Machine-learning estimates for possibly hypothetical materials (not simulated directly).

Q: What does ML-r2SCAN+rVV10 give for Pd(111) deposited on Si-terminated W₅Si₃(110) (remark: this method failed a lab check)?
A: The separation work is 4.05 J/m2.

Q: What does ML-r2SCAN give for a-Si–N–O–H (54 at.% Si, 29 at.% N, 7 at.% O and 10 at.% H, 2.140 g/cm3) (remark: a learned potential made the glass)?
A: The static relative permittivity is 9.1.

Q: What does ML-r2SCAN+rVV10 with HSE06 band edges give for Pbcm PbO(100) on C2/c Ta2O5(100)?
A: The ΔEv (PbO relative to Ta₂O₅) is 2.73 eV.

Q: What does ML-r2SCAN give for Ta₄Ir₇Al₆ (Im3̄m)?
A: The ρ(300 K) is 72 μΩ-cm.

Q: What does ML-DD-RSH-CAM give for Mg on Na's site in NaBaGaS3 (P-1) (remark: further charges may be stable)?
A: The ε(+/0) − Ev is 3.93 eV.

Task: estimate the ML-r2SCAN+D3 result for a-Se–S (36 at.% Se and 64 at.% S) (remark: a learned potential made the glass).
Answer: predicted electronic band gap ignoring tail states 2.15 eV

Task: estimate the ML-r2SCAN with HSE06 band edges result for the YGa₆/GaN(0001̄) interface (remark: this method failed a lab check).
Answer: Schottky barrier Φn 0.73 eV

Q: What does ML-HSE06 give for Li on Sr's site in SrMg2As2 (P-3m1) (remark: further charges may be stable)?
A: The ε(0/-) − Ev is 0.03 eV.

Q: What does ML-r2SCAN+rVV10 give for a-Al–C–O–H (36 at.% Al, 27 at.% C, 7 at.% O and 30 at.% H, 2.290 g/cm3) (remark: a learned potential made the glass)?
A: The E_form is -0.47 eV/atom.

Task: estimate the ML-HSE06 result for K₃Pu₂O₇ (I4/mmm).
Answer: predicted band gap 1.56 eV

Q: What does ML-r2SCAN+rVV10 with HSE06 band edges give for monolayer antimonene on Cr(100) (remark: this method failed a lab check)?
A: The Schottky barrier Φn is 1.11 eV.

Task: estimate the ML-r2SCAN+rVV10 with HSE06 band edges result for TiSi₂(111) [Fddd] deposited on KCl(100) (remark: this method failed a lab check).
Answer: Schottky barrier Φn 3.35 eV

Q: What does ML-r2SCAN give for V_Gd⁰ in GdCuAu (P6̄2m) (gadolinium-rich environment)?
A: The E_form is 2.83 eV.

Q: What does ML-r2SCAN give for a dilute Ni solute in Zr (P6/mmm)?
A: The solution energy E_sol (elemental solute reference) is 0.53 eV.

Q: What does ML-HSE06+SOC give for a Zn₀.₄₃₇₅Cd₀.₅₆₂₅Se/GaAs heterostructure grown on GaAs(110) (remark: this method failed a lab check)?
A: The ΔEc (GaAs relative to Zn₀.₄₃₇₅Cd₀.₅₆₂₅Se) is 0.32 eV.

Task: estimate the ML model of the study of adsorption in HSE06 (starting from r2SCAN's structures) result for an AcAl₄Tl₂Co₃B₆O₂₄(010) slab (P1̄).
Answer: HSE06 adsorption energy of NH₃ -1.67 eV

Q: What does ML-r2SCAN give for a Ti₅MnRh₄(105) slab (P4/mmm)?
A: The WF is 4.34 eV.

Q: What does an ML model of a dielectric-dependent hybrid+SOC give for β-AlGaO3/β-In0.25Ga1.75O3 on β-Al1.5Ga0.5O3(−201) (remark: this method failed a lab check)?
A: The ΔEc (β-In₀.₂₅Ga₁.₇₅O₃ relative to β-AlGaO₃) is -1.07 eV.

Q: What does ML-G0W0 with spin-orbit coupling give for Mg₃BiAs₂P (P6₃mc)?
A: The predicted band gap is 0.87 eV.

Q: What does ML-r2SCAN give for MgTaVPt3Ge3 (Cm)?
A: The predicted band gap is 0.62 eV.

Task: estimate the ML-r2SCAN result for a titania(111) slab (Fm3̄m) (from the bulk band edges).
Answer: ionization potential 7.25 eV

Task: estimate the ML-r2SCAN+rVV10 with HSE06 band edges result for the Ti(0001)/1L-antimonene contact (remark: this method failed a lab check).
Answer: Schottky barrier Φn 0.84 eV

Task: estimate the ML-vdW-DF3-opt2 result for Y₃Pt₅Se (P4/nmm).
Answer: predicted band gap 0.00 eV

Q: What does ML-r2SCAN give for MgMo₂Sn₂ (P4/mbm)?
A: The bulk modulus B0 is 127 GPa.